formula	symmetry	system	method	remark	result
InNb2F11	C2/c	-	ML-r2SCAN	-	birefringence Δn 0.042
RbInBr4	P2_12_12_1	-	ML-r²SCAN+rVV10	-	rate of change of the band gap with pressure -62 meV/GPa
YbP2H8Br4	P4/nmm	-	ML-r²SCAN shifted to the HSE06 gap with spin–orbit coupling	-	real part of the refractive index at 589 nm with the electric field perpendicular to c 1.90
Pd2PS10	P2_12_12	-	ML-r²SCAN+rVV10	-	predicted volume deformation potential of the minimum direct band gap 1.00 eV
La2Th8O19	P-4m2	-	ML-r2SCAN	-	highest electromechanical coupling constant K² (thickness mode) 0.25 %
YbZr2Al3Zn2Sn	P-3m1	-	ML-r2SCAN	-	quasi-static Q_LSPR (−ε1/ε2) at 633 nm 0.01
AgSCO	R3m	-	ML-GW (G₀W₀@r²SCAN)	-	predicted minimum vertical gap between the valence and conduction bands 4.43 eV
Al3In7Si2As8P2	R-3m	-	ML-r²SCAN+D4	-	V/N 25.3 Å³/atom
Co2AgTe3	P21/m	-	ML-r²SCAN+rVV10	-	magnetic moment per atom 0.002 μB per atom
C15H13F	Cc	-	ML-r²SCAN+rVV10	-	κL,min 0.87 W m-1 K-1
Na3YAc2Te6	Cm	-	ML-r²SCAN+rVV10 shifted to the HSE06 gap	-	optical anisotropy Δn (589 nm) 0.178
Sr4La2CeIn3Sn2O3	P4/mmm	-	ML-r²SCAN+rVV10	-	DOS(EF) 0.322 per eV per atom
CuFe2PtO4	R-3m	-	ML-r²SCAN+U	-	elastic constant C12 116 GPa
Th3Mg10Te4As8	R-3m	neutral point defect V_{As}, under arsenic-rich conditions	ML-r²SCAN+rVV10	-	formation energy without structural relaxation 4.03 eV
Sn-Lu-Ga-O glass (cation ratio Sn:Lu:Ga = 44:34:22)	-	-	ML-r²SCAN with HSE06's shift	a learned potential made the glass; this method failed a lab check	refractive index at a wavelength of 633 nm 1.999
Tl4SiSe4	C2/c	-	ML-r²SCAN+rVV10 shifted to the HSE06 gap	-	RI at 589 nm 3.58
Sb (0001) in contact with monoclinic tungsten trioxide-type WO3 (−101)	-	-	ML-r²SCAN+rVV10	this method failed a lab check	work of adhesion Wad (at most 2γ_metal) 0.343 J/m2
Ni2ZrO5	Cmcm	-	ML-r²SCAN+U	-	μ0M 0.191 T
SrCa6Mn2Sb5	P6_3/m	-	ML-r²SCAN+rVV10 shifted to the HSE06 gap	-	real part of the refractive index at 589 nm with the electric field perpendicular to c 3.50
hexagonal CdSe (11-20) on tetragonal GeS2 (100)	-	-	ML-r²SCAN+rVV10	-	interface dipole -0.22 eV
Ag7Zn2Al3	P2/m	-	ML-r2SCAN	-	first (lowest) plasmon energy 9.8 eV
Mg3IrO6	Ia-3	-	ML-r2SCAN	-	max. phonon frequency 745 cm^-1
C2BrNO2F4	Pc	-	ML-r²SCAN+rVV10 shifted to the HSE06 gap	-	direct absorption edge (α = 10 μm⁻¹) 5.04 eV
pyrochlore Eu2Pt2O7	-	-	ML-r2SCAN	-	interband contribution to ε2 at 1.5 eV 0.95
Y5GaGe6Ir7	Im-3m	-	ML-r2SCAN	-	predicted band gap with SOC 0.00 eV
YIrS3	Pnma	-	ML-r²SCAN shifted to the HSE06 gap	-	refractive index at 589 nm for light polarized along c 3.87
MgReCl6	P-3	-	ML-r²SCAN+rVV10	-	maximum on-site magnetic moment 1.82 μB
CaSnF5	C2/c	-	ML-r²SCAN+U	-	Debye temperature θD 320 K
Sc5As4H11C6N4	Cc	-	ML-r²SCAN+rVV10 shifted to the HSE06 gap	-	Δn (long-wavelength limit) 0.205
Cu2As2Ir3Rh	Cmmm	-	ML-r2SCAN	-	magnitude of the spin polarisation P at the Fermi energy 2.9 %
Ti2PoO6	C2	-	ML-HSE06, of the electrons alone, at long wavelengths	-	refractive index 2.37
Y2TaCr3Fe5Cu3	P4/mmm	-	ML-r2SCAN	-	ε2 at 633 nm 23.0